compound & method & remark & n-SBH [eV] \\
\hline
ML ZrNCl supported on Cu3Au(111) & ML-r2SCAN+rVV10 with HSE06 band edges & this method failed a lab check & 0.23 \\